Learned estimates of DFT results.

We ran ML-r²SCAN with spin–orbit coupling on orthorhombic SrV₂Pb₂O₉ (Pmmm, No. 47) and found that its valence spin splitting is 0.00 meV.
When monoclinic Al₂B₅ (C2/m, No. 12) is calculated with ML-DFT (r2SCAN), the reflectance (650 nm) is 39.7 %.
We ran ML-DFT (r2SCAN) on tetragonal Ca₂Rh₄InGe₃ (P4̄m2, No. 115) and found that its plasmonic quality −ε1/ε2 at 633 nm is 0.43.
We ran ML-r²SCAN with HSE06 band edges on a Tl vacancy defect in monoclinic thallium antimony sulfide (C2/c, No. 15) (remark: further charges may be stable) and found that its transition level below conduction band (0/-1) is 1.60 eV.